These calculated values have been blurred a little, so none is exact

According to approximate HSE06, the nearest-neighbour pair of one Si atom in place of a host Hf atom and Sc substituting for Hf in monoclinic HfO2 (remark: the host may rearrange around Sc_Hf(+1)) has an energy released by the reaction Sc_Hf(+1) + Si_Hf(+1) → Sc_Hf–Si_Hf(+2) of 0.76 eV.